Machine-learning estimates, not calculations

{"formula": "baddeleyite (ZrO2)", "case": "tungsten at the zirconium position next to arsenic at the zirconium position (W(Zr)–As(Zr))", "xc": "surrogate HSE06", "pair binding energy (positive means attraction) for n-type limit, E_F = E_c [eV]": -0.08}